This document contains no calculations or measurements, only machine-learned estimates of what each named method would give. Some random noise has been added.

This section concerns Ba on Si's site next to Pt on Si's site in diamond cubic Si (Fd-3m), whose complex binding energy (neutral pair from neutral constituents, energy cost of separating the pair) in estimated HSE06 is about 1.43 eV.
In this work, the relaxed work of separation (impurity left on the energetically preferred surface) for an interface holding F at a dose of 8.5e14 cm^-2 between palladium(001) and titanium dioxide (110) (rutile type) (remark: not checked against measurements) at the estimated r2SCAN level is 1.18 J/m2.
Going by estimated HSE06, the complex binding energy (positive if bound) for neutral defects for a complex of carbon incorporated on the nitrogen sublattice and interstitial vanadium in GaN should be 4.1 eV.
In this work, the relaxed separation energy per unit area for the platinum(111)/Pt-terminated delafossite-type PtCoO2(0001) stack with S at a dose of 6.3e14 cm^-2 between the layers (remark: this method has passed no lab check, and failed one on pairs that react) at the estimated r2SCAN+rVV10 level is about 1.9 J/m2.
The estimated r2SCAN functional places the interfacial work of separation (both surfaces relaxed, impurity retained by the one that binds it more strongly) for a film of copper(001) on rock salt-type vanadium nitride (110) with 8.4e14 Cr atoms per square centimetre at the interface (remark: not checked against measurements) at about 2.9 J/m2.
